Estimated by a model fitted to DFT

monoclinic hafnium(IV) oxide [P2_1/c, no. 14], niobium-sodium pair (Nb_Hf–Na_i); surrogate HSE06 hybrid DFT; binding energy (positive if they attract) (Fermi level at the conduction band's bottom): 0.23 eV
monoclinic gallium sesquioxide, defect pair of carbon on the oxygen site and interstitial vanadium; ML-HSE06 hybrid DFT; binding energy (positive if they attract) (Fermi level at the conduction band's bottom): 1.66 eV
4H-SiC [P63mc], F on C's site next to Te on C's site; ML-predicted HSE06 hybrid DFT; binding energy (positive if they attract) (F_C(-1) + Te_C(0) → F_C–Te_C(-1)): 2.01 eV
monoclinic zirconium(IV) oxide [P2_1/c, no. 14], aluminum-chlorine pair (Al_Zr–Cl_i); estimated HSE06 hybrid DFT; binding energy (positive if they attract) (Al_Zr(+1) + Cl_i(+1) → Al_Zr–Cl_i(+2)): 1.62 eV
wurtzite gallium mononitride [P6_3mc, no. 186], oxygen-copper pair (O_N–Cu_i); ML-predicted HSE06 hybrid DFT; binding energy (positive if they attract) (O_N(+1) + Cu_i(+1) → O_N–Cu_i(+2)): -0.47 eV
α-quartz SiO2 [P3221], C on Si's site next to interstitial C; ML-predicted HSE06 hybrid DFT; binding energy (positive if they attract) (Fermi level at the conduction band's bottom): 1.62 eV
hafnium zirconate [Pc, no. 7], tungsten-vacancy pair (WHf–VZr), long-range-ordered alloy; ML-estimated HSE06 hybrid DFT; binding energy (positive if they attract) (W_Hf(+2) + v_Zr(-1) → W_Hf–v_Zr(+1)): 0.79 eV
germanium-I, carbon-antimony pair (CGe–SbGe); surrogate HSE06 hybrid DFT; binding energy (positive if they attract) (Fermi level at mid-gap): -0.05 eV
zinc-blende SiGe [F-43m], As on Ge's site next to Cu on Ge's site, an ordered alloy; estimated HSE06 hybrid DFT; binding energy (positive if they attract) (As_Ge(+1) + Cu_Ge(-3) → As_Ge–Cu_Ge(-2)): 0.89 eV